Surrogate-model predictions

According to surrogate r2SCAN+rVV10, RuB2(110) covered by Ce(001) (remark: this method has passed no lab check, and failed one on pairs that react) has a work of separation of 3.96 J/m². At the surrogate r2SCAN+rVV10 level, P6/mmm ThIr5(11-21) on P-6m2 ZrTe(10-11) shows a work of separation of 3.59 J/m². According to surrogate r2SCAN+rVV10, Sc-terminated ScB2(0001) covered by Mg(0001) (remark: this method has passed no lab check, and failed one on pairs that react) has a work of separation of 1.93 J/m². At the surrogate r2SCAN+rVV10 level, C2/c LiTa3O8(110) on Pnma Ca2Ge(001) shows a work of separation of 1.52 J/m². According to surrogate r2SCAN+rVV10, TiSi(210) covered by La(001) (remark: this method has passed no lab check, and failed one on pairs that react) has a work of separation of 2.14 J/m². According to surrogate r2SCAN+rVV10, α-Mg3Sb2(10-11) deposited on orthorhombic GeSe(100) has a work of separation of 0.47 J/m². According to surrogate r2SCAN+rVV10, TaN(10-10) (P-6m2) deposited on cubic NiMnSb(110) has a work of separation of 1.73 J/m². At the surrogate r2SCAN+rVV10 level, Cmcm NiB(111) on I4/mmm Gd2BiO2(001) shows a work of separation of 2.63 J/m². At the surrogate r2SCAN+rVV10 level, hcp Tl(0001) deposited on cubic ZnGa2O4(100) (remark: this method failed a lab check: work of separation) shows a work of separation of 0.86 J/m². At the surrogate r2SCAN+rVV10 level, bcc K(111) deposited on wurtz-stannite Cu2CdSiS4(010) (remark: this method failed a lab check: work of separation) shows a work of separation of 0.66 J/m². According to surrogate r2SCAN+rVV10, rhombohedral B6P(10-11) deposited on SiC(110) (F-43m) has a work of separation of 4.63 J/m². According to surrogate r2SCAN+rVV10, C40 NbGe2(10-10) deposited on tetragonal ZnCN2(110) (remark: this method failed a lab check: work of separation) has a work of separation of 1.13 J/m². According to surrogate r2SCAN+rVV10, cubic Ni3Ge(110) deposited on rhombohedral RhF3(01-12) (remark: this method failed a lab check: work of separation) has a work of separation of 2.13 J/m². At the surrogate r2SCAN+rVV10 level, rhombohedral Bi4Se3(0001) deposited on monoclinic SrSiO3(10-1) (remark: this method failed a lab check: work of separation) shows a work of separation of 0.44 J/m². According to surrogate r2SCAN+rVV10, marcasite-type CuSe2(010) deposited on rhombohedral InBO3(10-14) (remark: this method failed a lab check: work of separation) has a work of separation of 0.58 J/m². According to surrogate r2SCAN+rVV10, hexagonal TaSi2(10-10) deposited on fcc Rh(111) has a work of separation of 4.82 J/m².